{"compound": "Mn1 Mo6 Nd1 O21 Rb1 W1", "space_group": "P3, #143", "system": "at 300 K", "method": "ML-r2SCAN+rVV10", "phonon thermal conductivity of the isotopically pure crystal [W/m·K]": 2.50}
{"compound": "LaYScAlO6", "space_group": "Pc", "system": "at 300 K", "method": "ML-r²SCAN", "phonon thermal conductivity of the isotopically pure crystal [W/m·K]": 4.7}
{"compound": "Mn1 O14 Sc6 Sn2", "space_group": "P3, #143", "system": "at 300 K", "method": "ML-r²SCAN", "phonon thermal conductivity of the isotopically pure crystal [W/m·K]": 6.2}
{"compound": "MgMnGa4Se8", "space_group": "C2", "system": "at 300 K", "method": "ML-r²SCAN", "phonon thermal conductivity of the isotopically pure crystal [W/m·K]": 6.0}
{"compound": "K1 S2 Sc1", "space_group": "P63/mmc, #194", "method": "ML-r²SCAN", "direction-averaged phonon thermal conductivity of the isotopically pure crystal at room temperature from the Boltzmann transport equation with r2SCAN [W/m·K]": 5.4}
{"compound": "Rb2Ca14AlSb7S6", "space_group": "P21/m", "system": "at 300 K", "method": "ML-r²SCAN", "phonon thermal conductivity of the isotopically pure crystal [W/m·K]": 1.35}
{"compound": "Hf2 S6 Sc1 Tl1", "space_group": "P-31m, #162", "system": "at 300 K", "method": "ML-r²SCAN", "phonon thermal conductivity of the isotopically pure crystal [W/m·K]": 1.75}
{"compound": "Be4 S3 Te1", "space_group": "Pmn21, #31", "method": "ML-r²SCAN", "direction-averaged phonon thermal conductivity of the isotopically pure crystal at room temperature from the Boltzmann transport equation with r2SCAN [W/m·K]": 38}
{"compound": "Cl6 K1 Na2 Sc1", "space_group": "R3, #146", "system": "temperature: 300", "method": "ML-r2SCAN+rVV10", "direction-averaged phonon thermal conductivity of the isotopically pure crystal at room temperature from the Boltzmann transport equation with r2SCAN [W/m·K]": 0.73}
{"compound": "Cd1 Mg1 O2", "space_group": "R3m, #160", "method": "ML-r2SCAN+rVV10", "direction-averaged phonon thermal conductivity of the isotopically pure crystal at room temperature from the Boltzmann transport equation with r2SCAN [W/m·K]": 21.2}
{"compound": "As2 Co1 Er1 P3 Zn5", "space_group": "P-1, #2", "system": "at 300 K", "method": "ML-r²SCAN", "phonon thermal conductivity of the isotopically pure crystal [W/m·K]": 2.12}
{"compound": "Co1 Mn1 O12 P4", "space_group": "C2/c, #15", "system": "at 300 K", "method": "ML-r2SCAN+U", "phonon thermal conductivity of the isotopically pure crystal [W/m·K]": 1.32}
{"compound": "Ba2 Cl2 O4 Pb3", "space_group": "Cmc21, #36", "system": "at 300 K", "method": "ML-r²SCAN", "phonon thermal conductivity of the isotopically pure crystal [W/m·K]": 1.21}
{"compound": "IrSi29N40", "space_group": "P1", "method": "ML-r²SCAN", "direction-averaged phonon thermal conductivity of the isotopically pure crystal at room temperature from the Boltzmann transport equation with r2SCAN [W/m·K]": 49}
{"compound": "Ba2 In1 Te5 Y1", "space_group": "Cmc21, #36", "method": "ML-r²SCAN", "direction-averaged phonon thermal conductivity of the isotopically pure crystal at room temperature from the Boltzmann transport equation with r2SCAN [W/m·K]": 1.15}
{"compound": "As1 Hg3 I1 O4", "space_group": "P63mc, #186", "system": "at 300 K", "method": "ML-r2SCAN+rVV10", "phonon thermal conductivity of the isotopically pure crystal [W/m·K]": 0.71}
{"compound": "Li17 Na1 O14 Sr2 Zn3", "space_group": "Cmc21, #36", "system": "temperature: 300", "method": "ML-r²SCAN", "direction-averaged phonon thermal conductivity of the isotopically pure crystal at room temperature from the Boltzmann transport equation with r2SCAN [W/m·K]": 3.08}
{"compound": "B2 Ba1 Ge1 O6", "space_group": "R-3, #148", "system": "temperature: 300", "method": "ML-r²SCAN", "direction-averaged phonon thermal conductivity of the isotopically pure crystal at room temperature from the Boltzmann transport equation with r2SCAN [W/m·K]": 5.9}
{"compound": "As2 Li8 Se1", "space_group": "R-3m, #166", "system": "at 300 K", "method": "ML-r2SCAN+rVV10", "phonon thermal conductivity of the isotopically pure crystal [W/m·K]": 2.47}
{"compound": "Hg3 S3 Se1 Zn1", "space_group": "I41/a, #88", "method": "ML-r²SCAN", "direction-averaged phonon thermal conductivity of the isotopically pure crystal at room temperature from the Boltzmann transport equation with r2SCAN [W/m·K]": 0.47}
{"compound": "Ba14 Ce3 O30 Pa3 Tc2", "space_group": "P-1, #2", "system": "at 300 K", "method": "ML-r²SCAN", "phonon thermal conductivity of the isotopically pure crystal [W/m·K]": 1.48}
{"compound": "La2 O12 Sb2 Sn1 Ti1", "space_group": "P212121, #19", "method": "ML-r²SCAN", "direction-averaged phonon thermal conductivity of the isotopically pure crystal at room temperature from the Boltzmann transport equation with r2SCAN [W/m·K]": 3.4}
{"compound": "indium oxide bromide (InOBr)", "space_group": "P4/nmm, #129", "system": "at 300 K", "method": "ML-r2SCAN+rVV10", "phonon thermal conductivity of the isotopically pure crystal [W/m·K]": 5.5}
{"compound": "Cr2 Ga1 O6 Ti1", "space_group": "R3, #146", "system": "at 300 K", "method": "ML-r2SCAN+U", "phonon thermal conductivity of the isotopically pure crystal [W/m·K]": 13.6}